Estimates, from a fitted model

ML-estimated average atomic volume [Å³/atom]:
Rb₂TiP₄O₁₃: 14.8
CuH4Rh2O2F8: 10.3
Ca2B4BrN5: 13.0
Tm2Al: 25
Y₂Mg₃As₉: 22
FeH₂ClO₂: 12.3
P4₂mc BaSn₂As₂: 29
Zn₂H₈Ga₀.₀₅B₀.₉₅C₄N₂O₃: 9.3
Ir₂CIO₈: 13.4
Sm₃SiS₆F: 21
Ti3Zr: 19.0
TiInFe₂: 14.4
P4/mmm CsLaTa₂O₇: 15.5
K₂SnF₆ (potassium hexafluorostannate(IV)): 15.2
LiSrPO₄ (lithium strontium phosphate): 12.4
Na₂Si₃HgO₈: 13.3
BaYCuSe₃: 26
Tm₃Co₂₉Si₄P₁₀: 11.9
Li2Hg3S4: 21
Nd₂BeO₄: 12.7
Rb2FeAs2S6: 27
Sr6BiSb(AuO3)6: 15.0
Rb₂Sn₃OF₁₂: 15.4
NaCo3H6O24Se8: 12.5
GdVTe2O8: 13.9
La2ZnIrS6: 21
NdSc0.2Y0.8O3: 14.4
Cr0.99Pt0.01Ag4: 17.0
CuPO₉: 15.0
Li₂Si₃Cd₃O₁₀: 11.7
C2/c Na2As2Se5: 26
Mg₃Sb₁.₅₃As₀.₄₇: 25